ML estimates for known or invented materials.

Compound  Method  Remark  φ_Bn [eV]
ScRu on a β-Ga2O3(100) substrate  ML-r2SCAN with HSE06 band edges  this method failed a lab check  0.04
VNi3 on a c-BN(110) substrate  ML-r2SCAN with HSE06 band edges  this method failed a lab check  3.06
Ta2Si on a diamond(110) substrate  ML-r2SCAN with HSE06 band edges  this method failed a lab check  4.35
ZrRu2 on Ge(111)  ML-r2SCAN with HSE06 band edges  this method failed a lab check  0.48
CaGe on a ZnS(001) substrate  ML-r2SCAN with HSE06 band edges  this method failed a lab check  0.71
NbRh3 on a Si(110) substrate, with interfacial F  ML-r2SCAN with HSE06 band edges  this method failed a lab check  0.62
HfIr3 on a ZnSe(001) substrate  ML-r2SCAN with HSE06 band edges  this method failed a lab check  1.17
Y5Sn3 on a diamond(100) substrate  ML-r2SCAN with HSE06 band edges  this method failed a lab check  4.24
Nb3Au on a GaN(000-1) substrate  ML-r2SCAN with HSE06 band edges  this method failed a lab check  0.91
Nb3Rh on a β-Ga2O3(100) substrate  ML-r2SCAN with HSE06 band edges  this method failed a lab check  0.25
NbAl3 on a Si(100) substrate  ML-r2SCAN with HSE06 band edges  this method failed a lab check  0.37
CaPb3 on a β-Ga2O3(100) substrate  ML-r2SCAN with HSE06 band edges  this method failed a lab check  0.26
TiPdGe on an InAlAs2(001) substrate  ML-r2SCAN with HSE06 band edges  this method failed a lab check  0.53
PdAs2 on a 4H-SiC(0001) substrate  ML-r2SCAN with HSE06 band edges  this method failed a lab check  1.20
Sc5Sn3 on a 3C-SiC(110) substrate  ML-r2SCAN with HSE06 band edges  this method failed a lab check  0.44
CoSi on a GaN(000-1) substrate  ML-r2SCAN with HSE06 band edges  this method failed a lab check  -0.05
MgAu on AlN(0001)  ML-r2SCAN with HSE06 band edges  this method failed a lab check  2.44
RhPb2 on an InP(110) substrate  ML-r2SCAN with HSE06 band edges  this method failed a lab check  0.40
Ti4P3 on diamond(111)  ML-r2SCAN with HSE06 band edges  this method failed a lab check  4.06
MgY on a 4H-SiC(0001) substrate  ML-r2SCAN with HSE06 band edges  this method failed a lab check  1.12
PtGe on a Ge(110) substrate  ML-r2SCAN with HSE06 band edges  this method failed a lab check  0.69
TiPt3 on an InP(110) substrate  ML-r2SCAN with HSE06 band edges  this method failed a lab check  0.33
ZrIr2 on a Ge(110) substrate  ML-r2SCAN with HSE06 band edges  this method failed a lab check  0.45
Hf2Ni on an AlGaN2(0001) substrate  ML-r2SCAN with HSE06 band edges  this method failed a lab check  0.89